At the ML-r²SCAN level, RbPd2F5 (C2/m) (remark: without LO-TO splitting) shows a top optical phonon of 531 cm⁻¹.
At the ML-r2SCAN+rVV10 level, monolayer h-BN on ZrN(100) shows a unrelaxed work of separation of 0.5 J/m².
According to ML-r²SCAN, ZrRhIn2 (Cmcm) has a bulk modulus of 122 GPa.
At the ML-r2SCAN+rVV10 with HSE06 band edges level, the MoTe2(001) (P21/m)/MnS(100) (Fm-3m) contact (remark: this method failed a lab check) shows an electron barrier of 2.2 eV.